Ba₃Au₄Sn₂ (C2/m), (312̄) surface plane / ML-r²SCAN / γ_surf: 0.56 J m-2
amorphous B₁₅Cu₆₁Ta₂₄ alloy / ML-r²SCAN (remark: a learned potential made the glass; the modulus is about 15% above a fully relaxed glass's) / modulus of elasticity: 130 GPa
CaSr₃Si₂ (Pmc2₁), evaluated at temperature T = 300 K / ML-r²SCAN / monoisotopic lattice thermal conductivity: 1.36 W/m·K
a-Ti₀.₆₄Mg₀.₂₁Si₀.₁₅O₁.₇₉ / ML-r²SCAN+rVV10 (remark: a learned potential made the glass) / modulus of elasticity: 113 GPa
Tl₃As₄OBr₂Cl₄F₇ (P1) / ML-HSE06 / predicted bandgap energy: 4.51 eV
Zr₄BNi₂ (Cmcm) / ML-r²SCAN / bulk modulus B: 136 GPa
interface between amorphous SnP₀.₁₉O₁.₇₁ and 4H-SiC / ML-r²SCAN with hybrid band edges (remark: a learned potential made the glass; this method failed a lab check) / conduction band discontinuity (insulator relative to the semiconductor): -1.08 eV
Mg₃MnV₂O₆ (P2/m) / ML-r²SCANh / high-frequency dielectric constant ε∞: 4.10
fcc palladium, Ge at infinite dilution / ML-r²SCAN / solution enthalpy referenced to the pure solute element: -1.45 eV
Ba₆Si₅N₂ (Pmmn) / ML-r²SCAN / bulk modulus B: 40.9 GPa
NaGdMgMoO₆ (P2₁) / ML-r²SCAN and HSE06 / total (electronic + ionic) dielectric constant: 18.6
ZrMo₂ on AlGaAs₂(001) / ML-r²SCAN with HSE06 band edges (remark: this method failed a lab check) / ΦBn: 0.74 eV
crystalline Hf3Zr on amorphous Al2O3 with 4.5 O/nm² between them / ML-r²SCAN (remark: a learned potential made the glass; this method failed a lab check) / effective work function (EWF): 3.56 eV
Ag₄Bi₂O₅ (Pnna) / ML-r²SCAN / hole eff. mass: 3.24 mₑ
LaBTe (Pnma) / ML-r²SCAN+rVV10 / predicted bandgap energy: 0.00 eV
ThNbC₂ (Pnma) / ML-r²SCAN / modulus of elasticity in shear: 112 GPa